| Crystal | Functional | Interface energy E_int [J/m²] |
|---|---|---|
| interface between ScNi₂ and SiGe(100) | ML-r2SCAN | -0.11 |